HgAlPTe (space group R3m)
functional: ML-r2SCAN
estimated band gap: 0.43 eV

BaCa3Se4O14 (space group C2/c)
functional: ML-r2SCAN
estimated band gap: 4.55 eV